Surrogate-model predictions

{"formula": "SiC", "sg": "P63mc", "case": "Ta migration by the interstitial mechanism, 4H, charge +4", "xc": "surrogate HSE06", "migration barrier [eV]": 2.16}
{"formula": "wurtzite BeO", "sg": "P63mc", "case": "interstitial Li paired with the P_Be substitutional defect at nearest-neighbour distance", "xc": "ML-estimated HSE06", "charge-conserving binding energy for P_Be(+3) + Li_i(+1) → P_Be–Li_i(+4) [eV]": -2.21}
{"formula": "wurtzite GaN", "sg": "P63mc", "case": "Fe_Ga-Mn_Ga pair", "xc": "ML-estimated HSE06", "remark": "shallow levels aren't counted", "transition level above valence band (+2/+1) [eV]": 0.22}
{"formula": "rhombohedral LaAlO3", "sg": "R-3c", "case": "one Y atom in place of a host Al atom and one H atom in an interstitial position side by side", "xc": "surrogate HSE06", "fixed-charge binding energy (q = +1) [eV]": 0.18}
{"formula": "β-Si3N4", "case": "complex of Y substituting for Si and a Na interstitial", "xc": "ML-predicted HSE06", "energy gain upon Y_Si(-1) + Na_i(-1) → Y_Si–Na_i(-2) [eV]": 0.14}
{"formula": "InGaZnO4", "sg": "P2/m", "case": "nearest-neighbour configuration of Ca occupying one Zn site and Ti on the In sublattice, an ordered alloy", "xc": "ML-HSE06", "pair binding energy at total charge +1 [eV]": 0.13}
{"formula": "YOF", "case": "interstitially diffusing P in charge state +3, rhombohedral", "xc": "ML-r2SCAN", "rate-limiting migration barrier [eV]": 1.58}
{"formula": "ceria (CeO2)", "sg": "Fm-3m", "case": "F_O-O_Ce pair", "xc": "ML-predicted HSE06", "binding energy (positive if they attract) (F_O(+1) + O_Ce(-4) → F_O–O_Ce(-3)) [eV]": 1.16}
{"formula": "zinc-blende SiGe", "sg": "F-43m", "case": "As substituting for Si paired with O on the Ge site, an ordered alloy", "xc": "ML-predicted HSE06", "binding energy, neutral complex from neutral partners [eV]": 1.45}
{"formula": "ZrSiO4", "sg": "I41/amd", "case": "W_Zr-Ni_i pair", "xc": "estimated HSE06", "association energy for W_Zr(-2) + Ni_i(-1) → W_Zr–Ni_i(-3) [eV]": 1.47}
{"formula": "wurtzite AlN", "case": "one Co atom in an interstitial position and a single Na interstitial on neighbouring sites", "xc": "ML-estimated HSE06", "remark": "shallow levels aren't counted", "ε(+3/+2) referenced to the valence band edge [eV]": 1.07}
{"formula": "rock-salt MgO", "case": "Cr interstitial, q = 0", "xc": "surrogate HSE06", "migration energy [eV]": 0.54}
{"formula": "zinc-blende ZnTe", "case": "Ga occupying one Zn site and the V_Te defect on neighbouring sites", "xc": "estimated HSE06", "energy released by the reaction Ga_Zn(+1) + v_Te(+2) → Ga_Zn–v_Te(+3) [eV]": -0.63}
{"formula": "diamond cubic Si", "case": "interstitial Be atom as a nearest neighbour of Au on the Si sublattice", "xc": "ML-HSE06", "binding energy (positive if they attract) (Fermi level at mid-gap) [eV]": 1.34}
{"formula": "o-HfO2", "sg": "Pca21", "case": "Ba_Hf-Ta_Hf complex", "xc": "ML-predicted HSE06", "charge-conserving binding energy for Ba_Hf(-2) + Ta_Hf(-4) → Ba_Hf–Ta_Hf(-6) [eV]": -0.79}
{"formula": "Hf0.5Zr0.5O2 in hafnia's polar orthorhombic form, with Hf and Zr in alternate (001) planes", "case": "1NN complex of In substituting for Zr with one O atom in an interstitial position", "xc": "estimated HSE06", "binding energy evaluated at mid-gap [eV]": -0.03}
{"formula": "TiO2", "case": "+1 state of P_O bound to a nearest-neighbour O vacancy, rutile", "xc": "ML-estimated HSE06", "activation energy for migration [eV]": 1.72}
{"formula": "zinc-blende GaP", "case": "Cd on Ga's site next to interstitial Na", "xc": "ML-estimated HSE06", "association energy for Cd_Ga(-1) + Na_i(+1) → Cd_Ga–Na_i(0) [eV]": 0.51}
{"formula": "α-Al2O3", "case": "V_O-Ni_i complex", "xc": "ML-estimated HSE06", "fixed-charge binding energy (q = +5) [eV]": -2.03}
{"formula": "zinc-blende GaAs", "sg": "F-43m", "case": "first-neighbour pair formed by a single Cd atom replacing Ga and substitutional Si on the As site", "xc": "ML-predicted HSE06", "charge-conserving binding energy for Cd_Ga(-1) + Si_As(-1) + 2 h⁺ → Cd_Ga–Si_As(0) [eV]": 0.13}
{"formula": "zinc-blende InP", "case": "first-neighbour pair formed by one Be atom in place of a host In atom and an extra C atom between lattice sites", "xc": "surrogate HSE06", "association energy for Be_In(-1) + C_i(+1) → Be_In–C_i(0) [eV]": 1.34}
{"formula": "ZrO2", "sg": "P42/nmc", "case": "Cl substituting O and migrating via a O vacancy carrying total charge +1, tetragonal", "xc": "ML-predicted r2SCAN", "activation energy for migration [eV]": 2.23}
{"formula": "bixbyite In2O3", "sg": "Ia-3", "case": "one C atom in place of a host O atom next to a vacant In site", "xc": "ML-estimated HSE06", "binding energy (positive if they attract) (C_O(+2) + v_In(0) → C_O–v_In(+2)) [eV]": 6.47}
{"formula": "bulk 2H-WS2", "case": "one Al atom in place of a host W atom directly beside Fe at an interstitial site", "xc": "ML-predicted HSE06", "association energy for Al_W(-1) + Fe_i(+1) → Al_W–Fe_i(0) [eV]": 1.94}